Estimates, from a fitted model

The ML-estimated lattice parameter a of Ta₄AlCoO₈ (Fd3̄m, #227) at room temperature is 8.2 Å.
Example 2.3. BeSiPt₅ [P4/mmm, #123] has an ML-estimated lattice constant a of 4.734 Å.
In the case of Eu₃Sb₂Te₈ [R3̄c, #167], the room-temperature ML-estimated unit-cell parameter a is 8.40 Å.
The ML-estimated in-plane lattice constant of YCCu (F4̄3m, #216) has a value of 3.39 Å.